BaIn4Sn3 in P4/mmm / ML-r²SCAN / resistivity at 300 K 37.2 μΩ cm
BaGeSn in P6_3mc / ML-r²SCAN / resistivity at 300 K 73 μΩ cm
P6CuBi2 in P-62m / ML-PBEsol + spin-orbit coupling / resistivity at 300 K 52 μΩ cm
TiMn9V2Fe3 in P-3m1 / ML-r²SCAN / resistivity at 300 K 51 μΩ cm
Ca2ZnGa in P21/m / ML-r²SCAN / resistivity at 300 K 52 μΩ cm
SrY11Al5In in I4mm / ML-PBEsol / resistivity at 300 K 132 μΩ cm
HoPdCuSi2 in I-4m2 / ML-r²SCAN / resistivity at 300 K 10.8 μΩ cm
Pd5Te4 in P2/c / ML-PBEsol + spin-orbit coupling / resistivity at 300 K 42.7 μΩ cm
ZrPt3Si4 in Pm / ML-r²SCAN / resistivity at 300 K 38.7 μΩ cm
Sc5SnSe4 in P4/mmm / ML-r²SCAN / resistivity at 300 K 39.6 μΩ cm
Hf4Cr21Mo7N48 in Cm / ML-r²SCAN / resistivity at 300 K 115 μΩ cm
Dy5Pt2Al3 in Cmcm / ML-r²SCAN / resistivity at 300 K 135 μΩ cm
TiIr2O6 in C2/m / ML-r²SCAN / resistivity at 300 K 59 μΩ cm
SmIrHf3C in I-42m / ML-r²SCAN / resistivity at 300 K 129 μΩ cm
Y4Zn8Si7Pt in Fmmm / ML-r²SCAN / resistivity at 300 K 45.2 μΩ cm
AlSc4N3 in P6_3/mmc / ML-r²SCAN / resistivity at 300 K 26.9 μΩ cm
Ca7Al7PtAu4 in P4/mbm / ML-r²SCAN / resistivity at 300 K 40.6 μΩ cm
TbRu2P2 in Pmn2_1 / ML-PBEsol / resistivity at 300 K 68 μΩ cm
SbCa4O in Cmcm / ML-r²SCAN / resistivity at 300 K 46.3 μΩ cm
Ru2Be17 in Ibam / ML-PBEsol + spin-orbit coupling / resistivity at 300 K 19.6 μΩ cm
MoO4B6 in Cmmm / ML-r²SCAN / resistivity at 300 K 23.0 μΩ cm
Ni2GeSb in P6_3/mmc / ML-PBEsol + spin-orbit coupling / resistivity at 300 K 11.3 μΩ cm
Cu4B3N5 in Cmm2 / ML-r²SCAN / resistivity at 300 K 35.1 μΩ cm
Ag5Ga in R32 / ML-r²SCAN / resistivity at 300 K 6.9 μΩ cm
VMo in Cmmm / ML-r²SCAN / resistivity at 300 K 7.5 μΩ cm
Zr2Sc21B6 in Fm-3m / ML-r²SCAN / resistivity at 300 K 214 μΩ cm
Ac5As4S in Immm / ML-r²SCAN / resistivity at 300 K 27.2 μΩ cm
Tm5TaGaSn2S10 in Cm / ML-r²SCAN / resistivity at 300 K 107 μΩ cm
Ga3AsN2 in P6_3/mmc / ML-PBEsol / resistivity at 300 K 27.6 μΩ cm
SnMo2O5 in P21/c / ML-r²SCAN / resistivity at 300 K 69 μΩ cm
Ga3CoAg4Au2 in Pmmn / ML-PBEsol / resistivity at 300 K 18.8 μΩ cm
SrRh2 in Fmm2 / ML-r²SCAN / resistivity at 300 K 70 μΩ cm